formula	space group	case	functional	remark	result
Li2Ga2SnS6	Cc	-	ML-DFT-r2SCAN	-	incompressibility 31.7 GPa
magnesium antimonide	P-3m1	Sb-site N, at the allowed chemical potentials that minimize its formation energy	ML-r2SCAN+rVV10 with HSE06 band edges	further charges may be stable	formation energy with the Fermi level at midgap 1.52 eV